Cs3(B12H12)Br (R-3m) / ML-r2SCAN meta-GGA / static dielectric constant 5.53